Surrogate-model predictions

Within surrogate r2SCAN+rVV10, P63/mmc NiSb(10-10) on I4/mmm Gd2BiO2(001) is found to have a work of separation of 2.19 J/m². Within surrogate r2SCAN+rVV10, Pnma Ni2Ge(100) on Fm-3m TbAs(100) is found to have a work of separation of 1.68 J/m². Within surrogate r2SCAN+rVV10, ZrGe$_{2}$(001) (Cmcm)/V$_{2}$C(110) (Pbcn) is found to have a work of separation of 4.05 J/m². Within surrogate r2SCAN+rVV10, Ru$_{5}$Si$_{3}$(010) (Pbam)/Hf$_{3}$Ge$_{2}$(111) (P4/mbm) is found to have a work of separation of 4.37 J/m². Within surrogate r2SCAN+rVV10, HfN(100) (Fm$\bar{3}$m)/Ru$_{2}$Si(001) (Pnma) is found to have a work of separation of 3.4 J/m². CoSn$_{2}$(100) (I4/mcm)/Tb(0001) (P6$_{3}$/mmc) was studied in surrogate r2SCAN+rVV10, where its work of separation equals 3.11 J/m². Within surrogate r2SCAN+rVV10, Cu$_{2}$CdSnS$_{4}$(001) (I$\bar{4}$2m)/InGa$_{3}$N$_{4}$(010) (Cm) [wurtzite (11-20)] is found to have a work of separation of 1.13 J/m². Within surrogate r2SCAN+rVV10, Bi(0001) (R$\bar{3}$m)/Hf$_{2}$Ge(112) (I4/mcm) is found to have a work of separation of 1.89 J/m². Within surrogate r2SCAN+rVV10, Sc$_{3}$InN(100) (Pm$\bar{3}$m)/Be$_{2}$C(111) (Fm$\bar{3}$m) (remark: this method failed a lab check: work of separation) is found to have a work of separation of 1.47 J/m². ZnIn$_{2}$Se$_{4}$(100) (I$\bar{4}$)/CaHBr(001) (P4/nmm) was studied in surrogate r2SCAN+rVV10, where its work of separation equals 0.14 J/m². Within surrogate r2SCAN+rVV10, Sc(0001) in contact with BeAl$_{2}$O$_{4}$(101) (olivine type) (remark: this method failed a lab check: a work of adhesion's change between two substrates) is found to have a work of separation of 2.32 J/m². Within surrogate r2SCAN+rVV10, InTe(111) (Fm$\bar{3}$m)/LuMg(110) (Pm$\bar{3}$m) is found to have a work of separation of 1.95 J/m². Within surrogate r2SCAN+rVV10, CaAg(111) (Cmcm)/W$_{2}$C(111) (Pbcn) is found to have a work of separation of 2.56 J/m². Within surrogate r2SCAN+rVV10, TaB$_{2}$(0001) (P6/mmm)/CoPt(001) (P4/mmm) is found to have a work of separation of 6.14 J/m². V$_{2}$B$_{3}$(010) (Cmcm)/SrZrO$_{3}$(010) (Pnma) was studied in surrogate r2SCAN+rVV10 (remark: this method failed a lab check: work of separation), where its work of separation equals 3.59 J/m². Within surrogate r2SCAN+rVV10, Bi$_{2}$Al$_{4}$O$_{9}$(100) (Pbam)/PrScO$_{3}$(001) (Pnma) is found to have a work of separation of 0.91 J/m².